Approximate values: calculated results with some random noise added.

Our approximate r²SCAN estimate of the E(1-/2-) - E<sub>VBM</sub> for Al on Ga's site next to a vacancy of Ga in beta-Ga2O3 (C2/m) (remark: the host may rearrange around Al_Ga–v_Ga(-2); Al_Ga–v_Ga can rearrange into a lower defect) is 1.52 eV.
With exchange and correlation described by approximate r²SCAN+rVV10 with HSE06 band edges, the conduction band offset ΔE<sub>c</sub> (positive if lower in GdAlO<sub>3</sub>) for the hexagonal BeO(10-10)/orthorhombic GdAlO<sub>3</sub>(110) interface (remark: 4f levels left out) is about 2.68 eV.
Using approximate r²SCAN, we find that the E<sub>rel</sub> (lowest found at r = 3.45 Å, q = -2, zero at the nearest pair) for the Al–N complex (Al<sub>Ge</sub>–N<sub>O</sub>) in argutite (GeO<sub>2</sub>) is -0.8 eV.
Density functional theory with approximate r²SCAN puts the upper limit of the migration energy for three-dimensional diffusion for Ru migration by the interstitial mechanism in ZrO2 (P21/c, monoclinic, charge +4, unpaired electrons: 2) at 3.2 eV.
The entry for Te in place of N at the interface of Al0.25Ga0.75N on GaN(0001) (2.85×10¹⁴ per cm²) records the approximate r²SCAN energy of segregation to the interface from within GaN as 0.00 eV.
For boron incorporated interstitially in an amorphous Hf<sub>0.50</sub>Si<sub>0.50</sub> film contacting Si (site 2 of sample 3, with 3 hafnium and 5 silicon neighbors), the dopant segregation energy referenced to the bulk at the approximate HSE06 (VASP, unrelaxed, k points: 2, spin orbit: False) level of theory is about -0.59 eV.
The approximate r²SCAN+rVV10 with HSE06 band edges number for the conduction band offset ΔE<sub>c</sub> (positive if lower in SrUO<sub>4</sub>) of F-43m AlP(110) on R-3m SrUO4(11-20) is about 1.77 eV.
Within approximate HSE06, the binding energy of the complex for neutral defects (isolated defects minus complex) for the Be–vacancy complex (Be<sub>B</sub>–Vac<sub>N</sub>) in hexagonal BN comes to 5.93 eV.
Approximate r²SCAN puts the E(1-/2-) - E<sub>VBM</sub> for the Sc–Ti complex (Sc<sub>Hf</sub>–Ti<sub>Hf</sub>) in ordered Hf<sub>0.5</sub>Zr<sub>0.5</sub>O<sub>2</sub> (Pc, compositionally ordered alloy) at 3.3 eV.
Evaluating the energy of segregation to the interface from within Si<sub>0.5</sub>Ge<sub>0.5</sub> for Te substituting for Ge or Si at the interface between Si<sub>0.5</sub>Ge<sub>0.5</sub> and the Ge(001) substrate (1.55×10¹⁴ atoms/cm²) (remark: the alloy is an ordered stand-in) with approximate r²SCAN gives about 0.1 eV.
